Estimates for ideal, clean interfaces

Task: estimate the ML-r2SCAN+rVV10 result for Co$_2$B(211) covered by TaSb$_2$(10$\bar{1}$).
Answer: work of separation W$_{sep}$ 2.2 J/m^2

Task: estimate the ML-r2SCAN+rVV10 result for BaCO$_3$(100) covered by InSe(0001) [P6$_3$/mmc].
Answer: work of separation W$_{sep}$ 0.2 J/m^2